Approximate values from a learned model for materials that may not exist (not first-principles results).

Compound & Space group & Theory & Width of hyperbolic range [eV] \\
\hline
monoclinic Pt$_{3}$AuY$_{3}$ & C2/m & ML-DFT (r2SCAN) & 0.00 \\